Estimated by a model fitted to DFT

ML-predicted HSE06 run on ferroelectric orthorhombic hafnium oxide, complex of a Sc-for-Hf substitution and a Si-for-Hf substitution (ScHf–SiHf) finished: E_b for (Sc_Hf-Si_Hf) (q = 0) from Sc_Hf (q = -1) + Si_Hf (q = +1) (energy released on pairing) = 0.35 eV
ML-estimated HSE06 run on diamond cubic silicon, complex of substitutional C and substitutional vanadium finished: E_b for (C_Si-vanadium_Si) (q = -1) from C_Si (q = 0) + vanadium_Si (q = -1) (energy released on pairing) = 0.63 eV
ML-HSE06 run on 4H-SiC (space group P63mc), Na on C's site next to Ti on Si's site (remark: shallow levels aren't counted) finished: (0/1-) CTL above the VBM = 1.46 eV
estimated HSE06 run on quartz (silica) (space group P3221), complex of a C-for-O substitution and an Y-for-Si substitution (CO–YSi) finished: E_b for (C_O-Y_Si) (q = +3) from C_O (q = +2) + Y_Si (q = +1) (energy released on pairing) = 5.22 eV
estimated HSE06 run on alpha-alumina (space group R-3c), complex of a P-for-Al substitution and a P-for-O substitution (PAl–PO) finished: E_b for (P_Al-P_O) (q = -5) from P_Al (q = -4) + P_O (q = -1) (energy released on pairing) = 0.03 eV
ML-HSE06 run on monoclinic zirconia, complex of a C-for-Zr substitution and a La-for-Zr substitution (CZr–LaZr) finished: E_b for neutral defects (energy released on pairing) = 1.43 eV